Task: estimate the ML-r2SCAN+U shifted to the HSE06 gap result for VScMgO₄ [P4₁22, #91].
Answer: index of refraction along c at a wavelength of 589 nm 2.0

Q: What does ML-r2SCAN+rVV10 give for K2ThSnSe4 [P2/m]?
A: The energy spacing of the two uppermost valence bands is 1.05 eV.

Q: What does ML-r2SCAN+U give for Ga₃FeSr₂O₈ [P2₁, #4]?
A: The lattice vibrational free energy at 298 K is 30 meV per atom.

Task: estimate the ML-r²SCAN result for Ni₇CoFe₄Ga₄La₃ [P4̄, #81].
Answer: D_calc 7.8 g/cm3